Estimates from a network trained on simulations for known or invented materials

[ML-DFT (r2SCAN)] a-SiO2/a-HfO2 heterostructure with a ternary oxide interlayer of 50 cation% Sc and 50 cation% Sn (remark: a learned potential made the glass; this method failed a lab check; the HfO2 is largely crystalline): threshold shift = -0.10 V
[ML-DFT (r2SCAN)] amorphous SiO2/HfO2 with an oxide layer of 75% Pr and 25% Ge (remark: a learned potential made the glass; this method failed a lab check; the HfO2 is largely crystalline): threshold shift = -0.49 V
[ML-DFT (r2SCAN)] amorphous SiO2–HfO2 dielectric stack whose promethium oxide interlayer contains 10.9×10¹⁴ cations per square centimetre (remark: a learned potential made the glass; this method failed a lab check; the HfO2 is largely crystalline): threshold shift = -0.55 V
[ML-DFT (r2SCAN)] a-SiO2/a-HfO2 heterostructure with a ternary oxide interlayer of 75 cation% Ac and 25 cation% Ge (remark: a learned potential made the glass; this method failed a lab check; the HfO2 is largely crystalline): threshold shift = -0.53 V